Properties predicted by machine learning

- junction between GaAs and Si₀.₉₃₇₅Sn₀.₀₆₂₅ (substrate: Ge(110)): ML-HSE06 + SOC (remark: this method failed a lab check) hole barrier from the first layer into the second -0.05 eV
- In0.125Al0.875As/In0.4375Ga0.5625P on GaAs(001): ML-HSE06 + SOC (remark: this method failed a lab check) hole barrier from the first layer into the second 0.06 eV
- junction between AlAs and In₀.₁₈₇₅Al₀.₂₅Ga₀.₅₆₂₅As (substrate: AlAs₀.₀₆₂₅P₀.₉₃₇₅(110)): ML-HSE06 + SOC (remark: this method failed a lab check) hole barrier from the first layer into the second -0.56 eV
- Sn/GaAs on Ge(110): ML-HSE06 + SOC (remark: this method failed a lab check) hole barrier from the first layer into the second 0.78 eV
- junction between Ge and In₀.₇₅Al₀.₂₅As₀.₀₆₂₅P₀.₉₃₇₅ (substrate: Ge(001)): ML-HSE06 + SOC (remark: this method failed a lab check) hole barrier from the first layer into the second 0.97 eV
- junction between Al₀.₁₈₇₅Ga₀.₈₁₂₅As and In₀.₅₆₂₅Al₀.₄₃₇₅As₀.₅₆₂₅P₀.₄₃₇₅ (substrate: AlAs₀.₉₃₇₅P₀.₀₆₂₅(001)): ML-HSE06 + SOC (remark: this method failed a lab check) hole barrier from the first layer into the second 0.19 eV
- junction between In₀.₅₆₂₅Ga₀.₄₃₇₅As₀.₇₅Sb₀.₂₅ and MgSe₀.₈₁₂₅Te₀.₁₈₇₅ (substrate: InP₀.₇₅Sb₀.₂₅(001)): ML-HSE06 + SOC (remark: this method failed a lab check) hole barrier from the first layer into the second 1.56 eV
- junction between Al₀.₆₈₇₅Ga₀.₃₁₂₅As₀.₅₆₂₅P₀.₄₃₇₅ and GaAs₀.₁₈₇₅P₀.₈₁₂₅ (substrate: AlAs₀.₃₇₅Sb₀.₆₂₅(001)): ML-HSE06 + SOC (remark: this method failed a lab check) hole barrier from the first layer into the second -0.30 eV
- junction between Al₀.₃₇₅Ga₀.₆₂₅As and In₀.₃₁₂₅Al₀.₆₈₇₅As (substrate: GaAs(001)): ML-HSE06 + SOC (remark: this method failed a lab check) hole barrier from the first layer into the second 0.04 eV
- junction between Al₀.₉₃₇₅Ga₀.₀₆₂₅As and Si (substrate: Ge(110)): ML-HSE06 + SOC (remark: this method failed a lab check) hole barrier from the first layer into the second -0.45 eV
- junction between GaP and In₀.₁₂₅Al₀.₈₇₅As (substrate: AlAs₀.₄₃₇₅P₀.₅₆₂₅(001)): ML-HSE06 + SOC (remark: this method failed a lab check) hole barrier from the first layer into the second -0.04 eV
- junction between In₀.₀₆₂₅Ga₀.₉₃₇₅P and GaP (substrate: GaAs(001)): ML-HSE06 + SOC (remark: this method failed a lab check) hole barrier from the first layer into the second -0.02 eV
- junction between Ga₀.₃₁₂₅Al₀.₆₈₇₅Sb and CdS (substrate: InP(001)): ML-HSE06 + SOC (remark: this method failed a lab check) hole barrier from the first layer into the second 1.99 eV
- junction between GaAs₀.₅₆₂₅Sb₀.₄₃₇₅ and Al₀.₂₅Ga₀.₇₅As (substrate: GaAs₀.₇₅Sb₀.₂₅(001)): ML-HSE06 + SOC (remark: this method failed a lab check) hole barrier from the first layer into the second 0.53 eV
- junction between In₀.₇₅Ga₀.₂₅As₀.₉₃₇₅Sb₀.₀₆₂₅ and In₀.₀₆₂₅Al₀.₈₇₅Ga₀.₀₆₂₅As (substrate: Hg₀.₂₅Zn₀.₇₅Te(001)): ML-HSE06 + SOC (remark: this method failed a lab check) hole barrier from the first layer into the second 0.25 eV
- Si0.53125Ge0.40625Sn0.0625/Si0.96875Ge0.03125 on Si(001): ML-HSE06 + SOC (remark: this method failed a lab check) hole barrier from the first layer into the second 0.62 eV